Estimates, from a fitted model

Columns: ML-estimated maximum zone-centre phonon frequency [cm⁻¹]; ML-estimated total thermal conductivity [W/(m K)]; ML-estimated Debye temperature Θ_D [K]; ML-estimated nanoindentation hardness [HV]; ML-estimated bulk modulus [GPa]
Ca2Fe0.42Ni0.58TeO6, 747, 3.0, 490, 776, 152
Ba2MgWS6, 465, 1.0, 270, 366, 57
CaAlGeH, 1210, 4.3, 390, 420, 49.5
GaSbS2N2Cl6, 1075, 0.9, 150, 92, 10.6
W2V2O11, 1034, 4.0, 350, 529, 53
NaZrSeN, 503, 4.3, 370, 462, 77
Ti5Nb4O, 454, 12, 320, 541, 155
K4I2O (space group I4/mmm), 290, 0.8, 170, 73, 16.3
K3CrO3, 697, 1.7, 310, 233, 39.3
Sc5Re2Al7, 392, 18, 440, 547, 113
Sc2TiO4, 654, 5.9, 610, 1176, 166
Sr4P6SN12, 1189, 4.9, 520, 837, 112
MgIrPb2O6, 704, 2.4, 310, 669, 136
MgSm2PtO6, 672, 3.2, 420, 1052, 172
NiN2, 1133, 32, 630, 1463, 208
Bi2O7Sn2, 728, 2.9, 410, 875, 167
Sr3Nb2ZnO9, 823, 2.1, 400, 891, 146
NaSiBiO4, 982, 1.6, 370, 481, 60
Mg2Sc3SbAs2O14, 955, 3.4, 530, 762, 125
Tl2Mo2Br3, 262, 0.79, 130, 99, 24.2
Na3BiO8, 821, 2.1, 330, 164, 43.5
In11SeBr11, 148, 0.47, 140, 52, 19.5
ScTeSbSe2, 257, 1.1, 200, 127, 38.1
LaRhPt4.8Sn0.2, 231, 21, 280, 474, 192